Estimates for ideal, clean interfaces

Q: What does ML-predicted r2SCAN+rVV10 give for rhombohedral KHoS₂(101̄4) with a cubic CoGa(110) overlayer (remark: this method failed a lab check: work of separation)?
A: The work of separation is 1.07 J m⁻².

Q: What does ML-predicted r2SCAN+rVV10 give for rhombohedral CdCl₂(0001) with a hexagonal Cd(0001) overlayer (remark: this method failed a lab check: work of separation)?
A: The work of separation is 0.28 J m⁻².

Task: estimate the ML-predicted r2SCAN+rVV10 result for cubic FeSi(110) with a chalcopyrite AgGaTe₂(110) overlayer.
Answer: work of separation 1.79 J m⁻²

Task: estimate the ML-predicted r2SCAN+rVV10 result for K(110) on a Mo₂C(101) substrate (remark: this method has passed no lab check, and failed one on pairs that react).
Answer: work of separation 1.03 J m⁻²

Q: What does ML-predicted r2SCAN+rVV10 give for orthorhombic Bi₂GeO₅(100) with a tetragonal Mo₂B(001) overlayer (remark: this method failed a lab check: work of separation)?
A: The work of separation is 3.78 J m⁻².

Q: What does ML-predicted r2SCAN+rVV10 give for Pmmn Cu3Sn(100) on Pnma Co2Si(001)?
A: The work of separation is 3.03 J m⁻².

Q: What does ML-predicted r2SCAN+rVV10 give for tetragonal Cr₅B₃(001) with an orthorhombic TiSi(110) overlayer?
A: The work of separation is 4.67 J m⁻².

Task: estimate the ML-predicted r2SCAN+rVV10 result for L10 MnPt(110) with a tetragonal YSi₂(101) overlayer.
Answer: work of separation 3.08 J m⁻²

Task: estimate the ML-predicted r2SCAN+rVV10 result for anti-PbCl2-type Cs₂S(100) with a cubic Sr₃SnO(110) overlayer (remark: this method failed a lab check: work of separation).
Answer: work of separation 0.53 J m⁻²

Task: estimate the ML-predicted r2SCAN+rVV10 result for trigonal Te(101̄0) with a tetragonal ZrAl₃(101) overlayer (remark: this method failed a lab check: work of separation).
Answer: work of separation 1.76 J m⁻²

Q: What does ML-predicted r2SCAN+rVV10 give for Ce(111) on a Si-terminated CoSi(111) substrate (remark: this method has passed no lab check, and failed one on pairs that react)?
A: The work of separation is 3.61 J m⁻².

Task: estimate the ML-predicted r2SCAN+rVV10 result for cubic C(110) with a bcc Li(110) overlayer (remark: this method failed a lab check: work of separation).
Answer: work of separation 2.48 J m⁻²

Q: What does ML-predicted r2SCAN+rVV10 give for I4/mmm Hf3Te2(001) on R-3c IrF3(01-12) (remark: this method failed a lab check: work of separation)?
A: The work of separation is 0.63 J m⁻².

Task: estimate the ML-predicted r2SCAN+rVV10 result for Fd-3m ZrW2(111) on Fm-3m LaMg3(111).
Answer: work of separation 3.85 J m⁻²

Q: What does ML-predicted r2SCAN+rVV10 give for cubic Rb₂Se(111) with a cubic CeO₂(110) overlayer?
A: The work of separation is 0.47 J m⁻².

Q: What does ML-predicted r2SCAN+rVV10 give for trigonal GaPO₄(101̄2) with a tetragonal Ga₂AsP(112) [zincblende (110)] overlayer?
A: The work of separation is 0.64 J m⁻².

Task: estimate the ML-predicted r2SCAN+rVV10 result for P6/mmm SrAg5(0001) on R-3m Sb(0001).
Answer: work of separation 1.01 J m⁻²

Task: estimate the ML-predicted r2SCAN+rVV10 result for orthorhombic Cu₃Sn(001) with a bcc Nb(110) overlayer.
Answer: work of separation 3.1 J m⁻²

Task: estimate the ML-predicted r2SCAN+rVV10 result for cubic MnSe(100) with a tetragonal Y₂BiO₂(001) overlayer (remark: this method failed a lab check: work of separation).
Answer: work of separation 1.83 J m⁻²

Q: What does ML-predicted r2SCAN+rVV10 give for CsCl-type ThTe(110) with a cubic CoSi₂(111) overlayer?
A: The work of separation is 2.19 J m⁻².

Task: estimate the ML-predicted r2SCAN+rVV10 result for cubic CsCl(110) with a L21 Co₂FeAl(110) overlayer (remark: this method failed a lab check: work of separation).
Answer: work of separation 0.41 J m⁻²

Q: What does ML-predicted r2SCAN+rVV10 give for Pb(111) on a TiO2-terminated SrTiO₃(001) substrate (remark: this method failed a lab check: a work of adhesion's change between two substrates)?
A: The work of separation is 0.56 J m⁻².

Task: estimate the ML-predicted r2SCAN+rVV10 result for P6/mmm ThNi2(10-11) on P63/mmc Co(10-10).
Answer: work of separation 3.56 J m⁻²

Task: estimate the ML-predicted r2SCAN+rVV10 result for cubic CdTe(111)B with a CsCl-type TmTl(111) overlayer (remark: this method failed a lab check: work of separation).
Answer: work of separation 1.63 J m⁻²

Q: What does ML-predicted r2SCAN+rVV10 give for hexagonal ScB₂(112̄0) with a hexagonal Ti(0001) overlayer?
A: The work of separation is 4.35 J m⁻².

Q: What does ML-predicted r2SCAN+rVV10 give for cubic CdTe(110) with a tetragonal CdSnP₂(110) overlayer?
A: The work of separation is 0.49 J m⁻².

Task: estimate the ML-predicted r2SCAN+rVV10 result for cubic SiC₂N₄(111) with a hexagonal LaBr₃(101̄0) overlayer.
Answer: work of separation 0.65 J m⁻²

Q: What does ML-predicted r2SCAN+rVV10 give for tetragonal MoSi₂(101) with a bcc Li(111) overlayer?
A: The work of separation is 2.52 J m⁻².

Task: estimate the ML-predicted r2SCAN+rVV10 result for orthorhombic Ru₂Si(010) with a hexagonal Tm(101̄0) overlayer.
Answer: work of separation 3.99 J m⁻²

Task: estimate the ML-predicted r2SCAN+rVV10 result for rhombohedral LaAlO₃(011̄2) with a rhombohedral NaErS₂(101̄4) overlayer.
Answer: work of separation 0.97 J m⁻²

Task: estimate the ML-predicted r2SCAN+rVV10 result for cubic NbO(100) with a rock-salt TbAs(100) overlayer.
Answer: work of separation 2.7 J m⁻²

Q: What does ML-predicted r2SCAN+rVV10 give for hexagonal SrPd₅(0001) with a hexagonal Ta₅N₆(0001) overlayer?
A: The work of separation is 3.54 J m⁻².